Rough figures, taken from calculations and perturbed at random.

For the ΔEv (Ca4As2O relative to CaSnF6) for tetragonal Ca4As2O(103) grown on rhombohedral CaSnF6(11-20), the approximate r²SCAN+rVV10 with HSE06 band edges value is about 6.71 eV.
Based on approximate PBE0, the binding energy Eb (positive if bound) for V(O) (q = 0) + V(O) (q = +1) -> (V(O)-V(O)) (q = +1) for a V(O)-V(O) pair in C-type scandium(III) oxide is estimated at 0.29 eV.
Checked the approximate DFT-HSE06 metastable (−/2−) level's depth below the conduction band minimum for a N(O)-N(O) pair in monoclinic gallia and got 1.84 eV.
Approximate DFT-HSE06 puts the migration barrier within the (0 0 1) plane for diffusion of interstitial La in yttrium oxyfluoride (R-3m, rhombohedral, +3 charge state) (remark: In r2SCAN the search met a form with two or more host atoms on other elements' sites, 3.7 eV under the path's top) at 4.39 eV.
For the ΔEv (In0.875Ga0.125As0.4375Sb0.5625 relative to AlSb) for an In0.875Ga0.125As0.4375Sb0.5625/AlSb heterostructure, strained to InAs (001), the approximate HSE06+SOC value is about 0.32 eV.
Checked the approximate r²SCAN with HSE06 band edges hole Schottky barrier for the Lu3W/amorphous HfO2 interface (remark: a learned potential made the glass; doubtful) and got 4.92 eV.
The approximate r²SCAN+rVV10 with HSE06 band edges value of the ΔEc (YOI relative to Mo0.25W0.75Se2) for YOI on Mo0.25W0.75Se2 is about 1.1 eV.
